Approximate values from a learned model for possibly hypothetical materials (not simulated directly).

CdP₂(100)/ZnWO₄(110) junction
functional: ML-r²SCAN+rVV10 with HSE06 band edges
valence band lineup (CdP₂ measured from ZnWO₄): 3.19 eV

amorphous Ti55Hf31P14 oxide
functional: ML-r²SCAN+rVV10
remark: a learned potential made the glass
density (d): 5.34 g cm⁻³

SrHfO3/KTaO3 on BaTi0.75Ge0.25O3(001)
functional: an ML model of a dielectric-dependent hybrid + spin-orbit coupling
remark: this method failed a lab check
conduction band lineup (KTaO₃ measured from SrHfO₃): -2.36 eV

Mg2AlVIn2S8 (space group Imma), (110) surface, from the bulk band edges
functional: ML-r²SCAN+rVV10
VBM depth below vacuum: 5.59 eV

Hf₄CN₃ (space group P6₃/mmc)
functional: ML-r²SCAN
G: 177 GPa

interface of SrGe₀.₇₅Zr₀.₂₅O₃ with KNbO₃ on NdScO₃(001)
functional: an ML model of a dielectric-dependent hybrid + spin-orbit coupling
remark: this method failed a lab check
conduction band lineup (KNbO₃ measured from SrZr₀.₂₅Ge₀.₇₅O₃): -1.41 eV

ScTi2Fe2NiSb2Ir3 (space group Ibam)
functional: ML-r²SCAN
ΔHf: -0.59 eV atom⁻¹

Pd₃Se₈(101̄1) surface (space group R3̄)
functional: an ML model of the study of adsorption in HSE06 (starting from r²SCAN+rVV10's structures)
CO adsorption energy (HSE06): -0.20 eV

TlSc₆Y₂SbO₁₄ (space group P1̄)
functional: ML-HSE06 with spin-orbit coupling where it matters, averaged at 300 K
avg. mh* at the HSE06 level: 3.4 m_0

Ir3Ni2 (space group R32), (0001) surface
functional: an ML model of the study of adsorption in HSE06 (starting from r²SCAN's structures)
DFT-HSE06 adsorption energy of atomic sulfur: -2.01 eV

Au₂Pd₃La₃ (space group P6̄2m)
functional: ML-r²SCAN
G: 25.9 GPa

In₂ZnTeSe₃ (space group P1), Li-for-Zn substitution (Li_Zn), in the growth that favours it most
functional: ML-r²SCAN+rVV10 with HSE06 band edges
remark: further charges may be stable
formation energy ΔEf with the Fermi level at the center of the bandgap: 0.44 eV

Sc5GaAl4 (space group Pbcn)
functional: ML-r²SCAN
ωp: 2.99 eV

Sb₂O₃(100) (valentinite structure) covered by Fe(110)
functional: ML-r²SCAN+rVV10 with HSE06 band edges
Schottky barrier height for electrons: 1.08 eV

amorphous As₀.₃₇Se₀.₃₃Ge₀.₃
functional: ML-r²SCAN
remark: a learned potential made the glass
DC dielectric constant: 15.1

AgNdH₁₂N₄Cl₈ (space group Pa3̄)
functional: ML-HSE
remark: 4f levels left out
predicted Eg: 4.86 eV

ferroelectric orthorhombic HfO₂(210)/ZrS₃(001) junction
functional: ML-r²SCAN+rVV10 with HSE06 band edges
valence band lineup (HfO₂ measured from ZrS₃): -0.32 eV

RhPb/AlGaN₂(0001̄)
functional: ML-r²SCAN with HSE06 band edges
remark: this method failed a lab check
Schottky barrier height for electrons: 3.04 eV

NiScBa(010) surface (space group Cmcm)
functional: ML-RPBE
*CH₃ adsorption energy ΔE from RPBE: 0.51 eV

NbB/O-terminated diamond(110)
functional: ML-r²SCAN with HSE06 band edges
remark: this method failed a lab check
Schottky barrier height for electrons: 3.19 eV

Mg₂Si₂AsP₃ (space group C2), Fe-for-Mg substitution (Fe_Mg)
functional: ML-r²SCAN with HSE06 band edges
remark: further charges may be stable
(0/+1) donor level above the valence band: 0.39 eV

Ba₂ZrS₄(110)/CuBSe₂(101) junction, coincidence cell 2
functional: ML-r²SCAN+rVV10 with HSE06 band edges
valence band lineup (Ba₂ZrS₄ measured from CuBSe₂): -1.06 eV

ScAl₃(100) contact on Cu₂CdSiTe₄(001)
functional: ML-r²SCAN+rVV10 with HSE06 band edges
remark: this method failed a lab check
Schottky barrier height for electrons: 0.46 eV

amorphous Ga₀.₃₃In₀.₃₁Hf₀.₂Ge₀.₁₆O₁.₆₈
functional: ML-r²SCAN+rVV10
remark: a learned potential made the glass
formation energy per atom: -2.26 eV atom⁻¹

ReO₃(110) (rhenium trioxide structure) covered by CuPd(110)
functional: ML-r²SCAN+rVV10
remark: this method failed a lab check
interface separation energy: 0.78 J/m2

Sr₃As₁₄ (space group P2₁/c)
functional: ML-r²SCAN+rVV10
effective mass of holes: 1.48 m_0

Ta₃LaGe₄(010) surface (space group P1)
functional: an ML model of the study of adsorption in HSE06 (starting from r²SCAN's structures)
CO adsorption energy (HSE06): -1.89 eV

Ta2B on AlGaN2(000-1)
functional: ML-r²SCAN with HSE06 band edges
remark: this method failed a lab check
Schottky barrier height for electrons: 1.20 eV

Ba₂P₆O₁₇ (space group P2₁/c)
functional: ML-r²SCAN
electron effective mass m*: 0.56 m_0

Mg3Ti22Mn6O40 (space group P4/nbm)
functional: ML-HSE
predicted Eg: 1.27 eV

YLuO3 (space group R-3)
functional: ML-HSE
high-frequency dielectric constant ε∞: 3.68

Ca₂Ge(100)/trigonal SiO₂(101̄0) junction
functional: ML-r²SCAN+rVV10 with HSE06 band edges
valence band lineup (Ca₂Ge measured from SiO₂): 5.16 eV